K<sub>2</sub>PtSb(011) surface (Cmcm); ML-r²SCAN+rVV10; work function 2.19 eV
La<sub>3</sub>YAs<sub>4</sub>(151) surface (Cmmm); ML-r²SCAN+rVV10; work function 3.70 eV
Ca<sub>2</sub>AlCu<sub>2</sub>SiAu(011) surface (P2<sub>1</sub>/m); ML-DFT (r2SCAN); work function 2.95 eV
Sc<sub>3</sub>Zr<sub>3</sub>N<sub>5</sub>(011) surface (P2/m); ML-DFT (r2SCAN); work function 2.93 eV
La<sub>3</sub>Pt<sub>4</sub>Zn<sub>7</sub>(131) surface (C2/m); ML-DFT (r2SCAN); work function 3.49 eV
Be<sub>2</sub>Al(20-21) surface (P-3m1); ML-DFT (r2SCAN); work function 4.34 eV
ScTi<sub>2</sub>Si<sub>2</sub>(101) surface (I4/mmm); ML-DFT (r2SCAN); work function 3.55 eV
MgNi<sub>2</sub>Ge(331) surface (Fm-3m); ML-DFT (r2SCAN); work function 3.88 eV